According to ML-r2SCAN, the (100) facet of Zr$_{2}$Ga$_{2}$O$_{7}$ in #14 has an ionization energy of 7.69 eV. According to ML-r2SCAN, the (01-18) surface of CaHgO2 in R-3m has an ionization energy of 5.27 eV. According to ML-r²SCAN+rVV10, the (100) facet of Tl$_{4}$SiCS$_{6}$ in #2 has an ionization energy of 5.12 eV. According to ML-r²SCAN+rVV10, the (02-21) facet of Cu$_{3}$Bi$_{2}$O$_{6}$ in #166 has an ionization energy of 4.89 eV.